Calculated results with some random noise added

compound & symmetry & system & functional & remark & result \\
\hline
alpha-Al2O3 & R-3c & La_Al substitution & approximate HSE06 & - & transition level above valence band (+2/+1) -0.16 eV \\
2H-WS2 & P63/mmc & chlorine on the sulfur site & approximate HSE06 & - & transition level above valence band (+1/0) 1.02 eV \\
cubic CaF2 & - & La substituting for Ca & approximate HSE06 & the host may rearrange around La_Ca(-1) & transition level above valence band (0/-1) 8.55 eV \\
silicon & - & Cu_i interstitial beside a zinc atom occupying a silicon site & approximate HSE06 & - & 0/-1 charge-state transition energy above the VBM 0.37 eV \\
monoclinic Ga2O3 & - & nearest-neighbour pair of the N-on-O substitution and S at a site normally held by O & approximate HSE06 & - & ε(+1/-1) above the valence band maximum 2.42 eV \\
hexagonal La2O3 & - & one Y atom in place of a host La atom immediately neighbouring the La monovacancy & approximate HSE06 & the host may rearrange around Y_La–v_La(-1) & energy of the -1/-3 transition above the valence band top 1.79 eV \\
wurtzite AlN & P63mc & substitutional Si on the Al sublattice beside substitutional B on the Al sublattice & approximate HSE06 & - & 0/-1 thermodynamic level (from VBM) 4.6 eV \\
wurtzite GaN & P63mc & nearest-neighbor pair of a N interstitial and B substituting for Ga & approximate HSE06 & - & +2/+1 level, VBM-referenced 0.91 eV \\